Estimates, from a fitted model

# ML-estimated static dielectric constant; ML-estimated shear modulus [GPa]
Bi₀.₂₅Y₀.₇₅VO₄ (No. 141) 16.7 44.3
CoCd₂Si₂O₇ 8.9 43.4
YbP₁.₆As₀.₄H₄NO₇ 7.4 29.2
HfSeO 17.5 56
TaMn₂InO₆ 19.6 68
CaHfSi₃O₉ 8.0 62
PrMoClO₄ 11.4 28.2
Be0.2Mg0.8O 9.8 126